Surrogate-model predictions

{"formula": "Cu(100) on a BiOBr(001) substrate", "xc": "ML-r2SCAN+rVV10", "remark": "this method failed a lab check: work of separation", "work of separation [J/m²]": 0.5}
{"formula": "CoGe(100) on a TiIr3(100) substrate", "xc": "ML-r2SCAN+rVV10", "work of separation [J/m²]": 4.2}
{"formula": "ZrSi(001) on an YPd3(111) substrate", "xc": "ML-r2SCAN+rVV10", "work of separation [J/m²]": 3}
{"formula": "TmAu(111) on a BaSnO3(100) substrate", "xc": "ML-r2SCAN+rVV10", "remark": "this method failed a lab check: work of separation", "work of separation [J/m²]": 3.3}
{"formula": "Ba2PbO4(001) on a cubic GeTe(111) substrate", "xc": "ML-r2SCAN+rVV10", "work of separation [J/m²]": 1.2}
{"formula": "HgCdTe2(100) [zincblende (110)] on a rhombohedral LaAlO3(10-14) substrate", "xc": "ML-r2SCAN+rVV10", "work of separation [J/m²]": 0.6}
{"formula": "Mn5Ge3(10-10) on a Cu2SiS3(010) substrate", "xc": "ML-r2SCAN+rVV10", "remark": "this method failed a lab check: work of separation", "work of separation [J/m²]": 1.3}
{"formula": "CuS(0001) on an AgCuS(001) substrate", "xc": "ML-r2SCAN+rVV10", "remark": "this method failed a lab check: work of separation", "work of separation [J/m²]": 1}
{"formula": "Pm-3n Nb3Au(100) on P6222 NbGe2(10-10)", "xc": "ML-r2SCAN+rVV10", "work of separation [J/m²]": 4}
{"formula": "ZrSi2(021) on a rhombohedral BaTiO3(11-20) substrate", "xc": "ML-r2SCAN+rVV10", "remark": "this method failed a lab check: work of separation", "work of separation [J/m²]": 1.2}
{"formula": "CuAu(110) on a HfTe5(010) substrate", "xc": "ML-r2SCAN+rVV10", "work of separation [J/m²]": 0.8}
{"formula": "Pm-3m FeRh(111) on P63/mmc Os(0001)", "xc": "ML-r2SCAN+rVV10", "work of separation [J/m²]": 4.6}
{"formula": "I4/mcm Fe2B(001) on Immm K2PtS2(001)", "xc": "ML-r2SCAN+rVV10", "remark": "this method failed a lab check: work of separation", "work of separation [J/m²]": 0.3}
{"formula": "La(111)/Sr-ended SrMoO3(001)", "xc": "ML-r2SCAN+rVV10", "remark": "this method has passed no lab check, and failed one on pairs that react", "work of separation [J/m²]": 1.5}
{"formula": "WC(10-11) on a NbRh3(110) substrate", "xc": "ML-r2SCAN+rVV10", "work of separation [J/m²]": 5}
{"formula": "Ni(100) on a MgNb2O6(010) substrate", "xc": "ML-r2SCAN+rVV10", "remark": "this method failed a lab check: work of separation", "work of separation [J/m²]": 1.8}